amorphous Si38B55Hf7
functional: ML-r2SCAN
remark: a learned potential made the glass
density ρ: 5.31 g/cm^3

(SnO2)0.78(ZnO)0.15(SiO2)0.07 glass
functional: ML-r2SCAN+rVV10
remark: a learned potential made the glass
density ρ: 6.19 g/cm^3